Estimated by a model fitted to DFT

ML-estimated HSE06 hybrid DFT run on α-Al2O3 in R-3c, As_Al-Hf_Al finished: complex binding energy (As_Al^{2-} + Hf_Al^{-} ⇌ (As_Al–Hf_Al)^{3-}, energy cost of separating the pair) = 1.66 eV
ML-estimated HSE06 hybrid DFT run on CuAu-I ordered In0.5Ga0.5As in P-4m2, Li_Ga-Va_Ga, chemically ordered alloy finished: complex binding energy (Fermi energy at the valence band edge, energy cost of separating the pair) = 0.94 eV
ML-predicted r2SCAN meta-GGA run on HfO2 in P2_1/c, diffusion of the N_O-Va_O complex, monoclinic, q = +1 finished: migration barrier = 2.24 eV
surrogate r2SCAN meta-GGA run on ZrO2 in P21/c, Pt migration by the interstitial mechanism, monoclinic, charge +4 finished: migration barrier = 3.5 eV
ML-predicted HSE06 hybrid DFT run on bixbyite In2O3 in Ia-3, Al on In's site next to P on In's site finished: complex binding energy (Fermi level at the host's own trapped hole's level, energy cost of separating the pair) = 0.05 eV
ML-predicted HSE06 hybrid DFT run on 4H-SiC, Mg_Si-Cl_i finished: complex binding energy (Mg_Si^{2-} + Cl_i^{+} ⇌ (Mg_Si–Cl_i)^{-}, energy cost of separating the pair) = 1.88 eV
ML-predicted HSE06 hybrid DFT run on GaN, Ti_Ga-Y_Ga (remark: shallow levels aren't counted) finished: (+/0) donor level above the valence band = 2.89 eV
ML-predicted HSE06 hybrid DFT run on zircon-type HfSiO4, In_Hf-Re_Hf finished: complex binding energy (Fermi energy at the valence band edge, energy cost of separating the pair) = 0.19 eV
ML-predicted HSE06 hybrid DFT run on α-quartz SiO2 in P3221, Se on O's site next to Sn on Si's site (remark: shallow levels aren't counted) finished: (0/-) acceptor level above the valence band = 6.01 eV
ML-predicted HSE06 hybrid DFT run on h-BN in P63/mmc, vacancy of B next to interstitial Cr finished: complex binding energy (neutral pair from neutral constituents, energy cost of separating the pair) = 7.93 eV
estimated HSE06 hybrid DFT run on anatase (TiO2), La_Ti-H_i finished: complex binding energy (Fermi level at the host's own trapped hole's level, energy cost of separating the pair) = -0.18 eV
ML-estimated HSE06 hybrid DFT run on Cu2O in Pn-3m, N migration by the interstitial mechanism, cuprite, charge -3 finished: migration barrier = 1.12 eV
surrogate HSE06 hybrid DFT run on diamond (C), S_C-Li_i (remark: shallow levels aren't counted) finished: (+/0) donor level above the valence band = 3.59 eV
surrogate HSE06 hybrid DFT run on wurtzite AlN in P63mc, Cd on Al's site next to interstitial H finished: complex binding energy (Cd_Al^{0} + H_i^{+} ⇌ (Cd_Al–H_i)^{+}, energy cost of separating the pair) = 0.51 eV
ML-HSE06 hybrid DFT run on AlAs, B_Al-P_Al finished: complex binding energy (B_Al^{0} + P_Al^{0} ⇌ (B_Al–P_Al)^{0}, energy cost of separating the pair) = 0.21 eV
estimated r2SCAN meta-GGA run on ordered Hf0.5Zr0.5O2 in Pc, Mn_i diffusion, ordered ferroelectric, q = +3 finished: migration barrier = 2.13 eV
ML-predicted HSE06 hybrid DFT run on β-Si3N4, Ge_Si-C_i finished: complex binding energy (Ge_Si^{0} + C_i^{+} ⇌ (Ge_Si–C_i)^{+}, energy cost of separating the pair) = 0.1 eV
ML-predicted HSE06 hybrid DFT run on InP, Cu_i-H_i finished: complex binding energy (Fermi energy at the valence band edge, energy cost of separating the pair) = -0.18 eV
surrogate HSE06 hybrid DFT run on ZrSiO4 in I4_1/amd, Mg_Si-Ti_Si (remark: shallow levels aren't counted) finished: (2+/+) double donor level above the valence band = 0.07 eV
estimated HSE06 hybrid DFT run on GaAs, Be_Ga-Cu_i finished: complex binding energy (neutral pair from neutral constituents, energy cost of separating the pair) = 1.88 eV
estimated HSE06 hybrid DFT run on beta-Ga2O3 in C2/m, Hf on Ga's site next to Ta on Ga's site finished: complex binding energy (neutral pair from neutral constituents, energy cost of separating the pair) = 0.17 eV
ML-HSE06 hybrid DFT run on diamond cubic Si in Fd-3m, interstitial Cu next to interstitial Fe finished: complex binding energy (Cu_i^{+} + Fe_i^{+} ⇌ (Cu_i–Fe_i)^{2+}, energy cost of separating the pair) = -0.13 eV
ML-estimated HSE06 hybrid DFT run on ZnSe, Sc_Zn-Fe_i finished: complex binding energy (neutral pair from neutral constituents, energy cost of separating the pair) = 0.17 eV
surrogate HSE06 hybrid DFT run on wurtzite ZnO in P63mc, Be on Zn's site next to F on O's site finished: complex binding energy (neutral pair from neutral constituents, energy cost of separating the pair) = 0.21 eV
estimated HSE06 hybrid DFT run on hexagonal La2O3 in P-3m1, C_O-N_O finished: complex binding energy (C_O^{2-} + N_O^{-} ⇌ (C_O–N_O)^{3-}, energy cost of separating the pair) = -0.25 eV
ML-estimated HSE06 hybrid DFT run on tungstenite (WS2) in P6_3/mmc, Hf_W-Te_S finished: complex binding energy (Hf_W^{2-} + Te_S^{0} ⇌ (Hf_W–Te_S)^{2-}, energy cost of separating the pair) = 0.05 eV
ML-HSE06 hybrid DFT run on CaF2 in Fm-3m, Cu on Ca's site next to interstitial Cr (remark: shallow levels aren't counted) finished: (0/-) acceptor level above the valence band = 6.66 eV